Surrogate-model predictions

Q: What does ML-r2SCAN+rVV10 give for a (1 0 -2)-oriented Br4 Li1 Tl1 surface [P2₁/c]?
A: The specific surface energy is 0.16 J m-2.

Task: estimate the ML-r²SCAN result for Ba3Al2Si2 [Immm].
Answer: electron-phonon resistivity at 300 K 92 μΩ-cm